| formula | symmetry | theory | hole effective mass mp* [m_0] |
|---|---|---|---|
| Rb6W2O9 | Immm | ML-r²SCAN | 10.0 |
| C2H10MnN2B4 | P212121 | ML-r2SCAN+U+rVV10 | 12.2 |
| C7H5BeN4S | P21/c | ML-r2SCAN+rVV10 | 6.3 |
| SiBr3F | Pnma | ML-r²SCAN | 3.9 |
| FeMnNa3F10 | P2/m | ML-r2SCAN+U | 13.2 |
| ScMn2Ba4SbO10F | I41md | ML-r²SCAN | 2.43 |
| Sr3P2O | Pbam | ML-r2SCAN+rVV10 | 0.66 |
| Ag3MgAs2O8 | P1 | ML-r²SCAN | 5.8 |
| MnLaGeO5 | P-1 | ML-r2SCAN+U | 3.6 |
| NbLaBaO5 | P3 | ML-r²SCAN | 4.1 |
| Lu2ScTa7Te3O19 | P21/c | ML-r2SCAN+U | 1.94 |
| W12Sc7PtO48 | P1 | ML-r²SCAN | 27.5 |
| ZrLa2Te5 | Pnma | ML-r2SCAN+rVV10 | 0.43 |
| ThSrRb2Se4 | P2/m | ML-r2SCAN+rVV10 | 1.19 |
| BaNi2B2O6 | P-1 | ML-r²SCAN | 5.9 |
| KMnMo2O8 | P-1 | ML-r2SCAN+U | 11.8 |